According to ML-DFT (r2SCAN), the (11-20) facet of rhombohedral Sc3MgZn6 (space group R-3m) has a surface energy γ of 1.4 J m-2. According to ML-r2SCAN+rVV10, AgGaTe2(103) covered by KMgF3(100) (remark: this method failed a lab check) has a work per unit area to separate the interface into two free surfaces of 0.3 J m-2. According to ML-r2SCAN+rVV10, AgTaF6(001) covered by trigonal SiO2(10-10) (remark: this method failed a lab check) has a work per unit area to separate the interface into two free surfaces of 1.8 J m-2. According to ML-r2SCAN+rVV10, BaO2H2(001) covered by Al(111) (remark: this method failed a lab check) has a work per unit area to separate the interface into two free surfaces of 0.6 J m-2. According to ML-DFT (r2SCAN), Rh7Ga (space group Fm-3m) has a ΔE_f of -0.2 eV per atom. At the ML-DFT (r2SCAN) level, Fe11Ir5 (space group P4/mmm) shows a bulk modulus K of 224 GPa. At the ML-hybrid DFT (HSE06) level, the (001) facet of monoclinic SrAl2O(BO3)2 (space group P2/m) (from the bulk band edges) shows an ionization potential of 6.2 eV. At the ML-r2SCAN with HSE06 band edges level, GaN(10-10) covered by ZrMo2 (remark: this method failed a lab check) shows a Schottky barrier height for electrons of 0.8 eV. At the ML-r2SCAN with HSE06 band edges level, C on O's site in Li2Pt(IO3)6 (space group P3) (remark: further charges may be stable) shows an acceptor ionization energy (0/−) of 2.9 eV. At the ML-RPBE level, the (10-11) surface of Sc3AsSe2 (space group R-3m) shows a hydrogen adsorption energy calculated with the RPBE functional of -0.7 eV. According to ML-r2SCAN+rVV10, C:H glass (42 at.% H, 2.050 g/cc) (remark: a learned potential made the glass) has an energy of formation of 0.2 eV per atom. At the ML-G0W0 with spin-orbit coupling level, tetragonal CdAl4As4S (space group I-4) shows a predicted E_g of 2.6 eV. At the ML-r2SCAN+rVV10 level, aluminum tantalum titanium oxide glass (Al0.59Ta0.3Ti0.11O1.855) (remark: a learned potential made the glass) shows a mass density of 5.2 g/cm3. According to ML-r2SCAN with HSE06 band edges, H-terminated diamond(100) covered by ScB12 (remark: this method failed a lab check) has a Schottky barrier height for electrons of 4.9 eV. According to ML-DFT (r2SCAN), AlP(001) covered by VRh3 has an interface energy per unit area of 0.3 J m-2. According to ML-DFT (r2SCAN), an amorphous SiO2/HfO2 stack with an oxide layer whose cations are 75% lithium and 25% strontium (remark: a learned potential made the glass; this method failed a lab check; the HfO2 is largely crystalline) has a ΔVt of -0.96 V. At the ML-DFT (r2SCAN) level, hexagonal Ca2NiZn2P3 (space group P6_3/mmc) shows a shear modulus G of 50 GPa. At the ML-DFT (r2SCAN) level, monoclinic NBrF3 (space group P2_1/c) shows a r2SCAN electronic dielectric constant of 2.5. According to ML-r2SCAN+rVV10, the (001) surface of Sn3TeO6 (space group C2/c) has a surface energy γ of 0.3 J m-2. At the ML-DFT (r2SCAN) level, the (001) facet of tetragonal K2SnS5 (space group I4/mcm) shows an ionization potential of 4.9 eV. According to ML-hybrid DFT (HSE06), Ti4Bi3Sb3N2O25 (space group P1) has an ε_∞ of 4.5. According to ML-r2SCAN+rVV10, Os(0001) on top of BiOCl(001) (remark: this method failed a lab check) has a reversible work per unit area to separate the interface into two free surfaces of 0.5 J m-2. At the ML-r2SCAN+rVV10 level, Pt(001) on top of K-terminated KMgF3(001) (remark: this method failed a lab check) shows a reversible work per unit area to separate the interface into two free surfaces of 0.4 J m-2. At the ML-DFT (r2SCAN) level, the (102) facet of orthorhombic SrNiSn2Bi4Pd5Au (space group Pmc2_1) shows a surface energy γ of 0.7 J m-2. At the ML-HSE06 with spin–orbit coupling level, the In0.6875Ga0.3125As/AlAs0.8125Sb0.1875 heterojunction, (001) orientation, at the in-plane lattice constant of In0.375Al0.625As (remark: this method failed a lab check) shows a CBO (AlAs0.8125Sb0.1875 relative to In0.6875Ga0.3125As) of 0.8 eV. According to ML-DFT (r2SCAN), tetragonal Nd2Zn2Cd (space group P4/mbm) has a bulk modulus K of 59 GPa. According to ML-DFT (r2SCAN), the (110) facet of orthorhombic SrPd3Si2 (space group Imma) has a surface energy γ of 1.1 J m-2. According to ML-r2SCAN+rVV10, amorphous Ti61La22Nb17 oxide (remark: a learned potential made the glass) has a Young's modulus of 103 GPa. According to ML-r2SCAN+rVV10, ZrTe(10-10) covered by tetragonal YSi2(101) (remark: this method failed a lab check) has a work per unit area to separate the interface into two free surfaces of 0.9 J m-2. At the ML-DFT (r2SCAN) level, tetragonal Lu2Zn4HfO4S5 (space group I-4m2) (temperature: 300) shows a mean κ_lat at room temperature with no phonon–isotope scattering (r2SCAN phonon BTE) of 8 W/(m·K). At the ML-r2SCAN with HSE06 band edges level, a N atom occupying a Se lattice site in monoclinic Ag2P2Se6 (space group P2_1/c) (remark: further charges may be stable) shows an acceptor ionization energy (0/−) of 0.3 eV. According to ML-r2SCAN with hybrid band edges, an a-Tb2Zr2O7/4H-SiC gate stack (remark: a learned potential made the glass; this method failed a lab check; 4f levels left out) has a conduction-edge offset (Tb2Zr2O7 relative to 4H-SiC) of 0.2 eV.